Machine-learning estimates, not calculations

surrogate HSE run on Si2N2O (Cmc2_1, orthorhombic), B-for-Si substitution adjacent to a S-for-N substitution (BSi–SN) finished: pairing energy for B_Si′ + S_N′ → (B_Si-S_N)′′ (energy released on pairing) = -0.26 eV